# Predictions of a model fitted to DFT (not calculations)

* monoclinic Au2F8Zn (No. 14), antisite gold on the zinc sublattice: ML-r2SCAN with HSE06 band edges (remark: further charges may be stable) (+/0) charge transition level above the VBM 1.19 eV
* TbFe2Si2 (I4/mmm): ML-DFT-r2SCAN (remark: without LO-TO splitting) highest phonon wavenumber at q = 0 (without LO–TO splitting) 401 cm⁻¹
* cubic GeHf (No. 198): ML-r2SCAN+rVV10 E_f -0.57 eV atom⁻¹
* tetragonal Zn (zinc) (No. 141), dilute-limit Pt incorporation: ML-DFT-r2SCAN heat of solution with respect to the pure elemental solute -1.08 eV